Estimates for ideal, clean interfaces

When Hf(0001) on MoN-ended MoN(11−20) (δ-MoN structure) is calculated with estimated r²SCAN+rVV10 (remark: this method has passed no lab check, and failed one on pairs that react), the ideal work of separation (W_sep) is 4.67 J/m2.
When I4/mmm Pt2Si(112) on Fd-3m Ge(100) is calculated with estimated r²SCAN+rVV10 (remark: this method failed a lab check: work of separation), the separation work is 2.49 J/m2.
We ran estimated r²SCAN+rVV10 on Hf(0001) on MgO(110) (rock salt structure) (remark: this method failed a lab check: a work of adhesion's change between two substrates) and found that its ideal work of separation (W_sep) is 2.3 J/m2.
When V3B4 (110) on top of AuI (001) is calculated with estimated r²SCAN+rVV10 (remark: this method failed a lab check: work of separation), the separation work is 0.74 J/m2.
We ran estimated r²SCAN+rVV10 on Im-3m Ir3Ge7(110) on Pnma SnS(100) (remark: this method failed a lab check: work of separation) and found that its separation work is 0.89 J/m2.
When ZrAl3 (001) on top of BaSnO3 (100) is calculated with estimated r²SCAN+rVV10 (remark: this method failed a lab check: work of separation), the separation work is 2.97 J/m2.
We ran estimated r²SCAN+rVV10 on LaMg2 (111) on top of HfS2 (0001) (remark: this method failed a lab check: work of separation) and found that its separation work is 1.61 J/m2.
When PrPt2 (100) on top of LiCl (100) is calculated with estimated r²SCAN+rVV10 (remark: this method failed a lab check: work of separation), the separation work is 0.58 J/m2.